Compound & Symmetry & Functional & Result \\
\hline
MoPO4·H2O & C2/c, monoclinic & ML-HSE06 & electronic permittivity 3.1 \\
Ga5Y3O12 & Ia-3d, cubic & ML-r2SCAN & electronic permittivity by r2SCAN 3.8 \\
HgMg2Se3 & Cc, monoclinic & ML-r2SCAN & electronic permittivity by r2SCAN 5.6 \\
H19Pb3C17Br3O4 & P-1, triclinic & ML-HSE06 & electronic permittivity 3.4 \\
GeIrF6 & Pmn21 & ML-HSE06 & electronic permittivity 2.7 \\
CoFe4BaO8 & P-31m, trigonal & ML-PBEsol+U & electronic permittivity 6.0 \\
BiInSnO6 & P42nm & ML-PBE0 & electronic permittivity 4.6 \\
SrBiBS4 & P2_1, monoclinic & ML-HSE06 & electronic permittivity 5.7 \\
BaTlF5 & Cc, monoclinic & ML-r2SCAN & electronic permittivity by r2SCAN 2.8 \\
FeTaTmSbO8 & P2/c, monoclinic & ML-HSE06 & electronic permittivity 4.5 \\
Mo6ZrRb8O24 & C2/m, monoclinic & ML-HSE06 & electronic permittivity 2.7 \\
AgLaCaSeS2 & Cmcm, orthorhombic & ML-r²SCAN and r²SCAN+rVV10 & electronic permittivity 6.1 \\
Nb2PtSrO8 & C2/m, monoclinic & ML-r2SCAN & electronic permittivity 4.4 \\
ScAsO4 & I41md & ML-HSE06 & electronic permittivity 4.2 \\
Ti5La4Si4O22 & P-1, triclinic & ML-r²SCAN+U and HSE06 & electronic permittivity 4.1 \\
Sn3LiSbSe5 & R3m, rhombohedral & ML-r2SCAN & electronic permittivity by r2SCAN 21 \\